# Estimates from a network trained on simulations for known or invented materials (not simulated directly)

Calculations on YNi on diamond(111) with ML-r²SCAN with HSE06 band edges (remark: this method failed a lab check) yield an electron injection barrier of 4.08 eV.
Calculations on TaC on O-terminated diamond(111) with ML-r²SCAN with HSE06 band edges (remark: this method failed a lab check) yield an electron injection barrier of 3.24 eV.